Output of a DFT surrogate for known or invented materials (not first-principles results)

ML-r2SCAN run on Ba2Ti2TlRh3O12 (P1) (remark: without LO-TO splitting) finished: highest Γ-point phonon frequency = 710 cm⁻¹
ML-r2SCAN run on Nb2InN (P-3m1) (remark: without LO-TO splitting) finished: highest Γ-point phonon frequency = 565 cm⁻¹
ML-r2SCAN run on Mg4ZrS5 (P63/mmc) (remark: without LO-TO splitting) finished: highest Γ-point phonon frequency = 404 cm⁻¹
ML-r2SCAN run on SrTiN2 (I-42d) (remark: without LO-TO splitting) finished: highest Γ-point phonon frequency = 822 cm⁻¹